Estimates from a network trained on simulations (not calculations).

Zn2TiTe4 in P4/mmm by ML-r2SCAN+rVV10 → bulk modulus K 35.7 GPa
GaAsP (P fraction 0.375)/Al0.875Ga0.125As0.9375P0.0625 interface, strained to In0.125Ga0.875P (001) by ML-HSE06 + spin-orbit coupling (remark: this method failed a lab check) → barrier height for electrons going from GaAs0.625P0.375 to Al0.875Ga0.125As0.9375P0.0625 -0.45 eV
C18H22Cl4N6O4Ta in P-1 by ML-HSE06 → estimated band gap 2.66 eV
LiNbO3 in Pna21 by ML-r2SCAN, quasi-harmonic to first order → direction-averaged linear expansion coefficient αL(300 K) computed with the r2SCAN functional 13.6 10⁻⁶/K
Cu12Ga13Ge3O31(OH) in Pm by ML-r2SCAN+U+rVV10 → E_form -1.59 eV per atom
cordierite (Mg2Al4Si5O18), Ga at the Si position, in the growth that favours it most by ML-r2SCAN with HSE06 band edges (remark: further charges may be stable) → defect formation energy E^f for a mid-gap Fermi level 0.82 eV
TaW6Ir in P4/nmm by ML-r2SCAN → mean linear CTE at 300 K 5.0 10⁻⁶/K
TiCo5 in Cmmm by ML-r2SCAN → G-modulus 85 GPa